Output of a DFT surrogate for real and hypothetical materials

We ran ML-r2SCAN+rVV10 on BaMgCdP₂ in P3m1 and found that its energy separation ΔE to the next valence band is 0.00 eV.
We ran ML-r2SCAN+rVV10 on Bi6Sb3TeRu3Pt4 in Cmcm and found that its predicted SOC-corrected band gap is 0.0 eV.
We ran ML-r2SCAN+rVV10 on P42/mnm IrO2(100) on Pm-3n W(111) and found that its CPD is 1.8 eV.
When Fe3Ta3Ge4 in Im-3m is calculated with ML-r2SCAN meta-GGA, the V/N is 15 Å3/atom.
We ran ML-r2SCAN shifted to the HSE06 gap on Cs₃CoH₇ in Fmm2 and found that its RI at 589 nm is 1.8.
We ran ML-r2SCAN meta-GGA on NaLiNpS₃ in P2₁/m and found that its below-gap reflectance is 0.16.
When Cu₃ZnGaSnO₆ in C2 is calculated with ML-r2SCAN meta-GGA, the magnetic moment is 0.00 μ_B/atom.
When LiAlW₂O₈ in C2/c is calculated with ML-r2SCAN shifted to the HSE06 gap, the photon energy at which the direct absorption coefficient reaches 1 μm⁻¹ is 5.1 eV.